# Output of a DFT surrogate for materials that may not exist (not first-principles results)

Ba2 Cu1 P2 S8 (001) [C2/m] by ML-DFT (r2SCAN) → surface energy 0.2 J/m²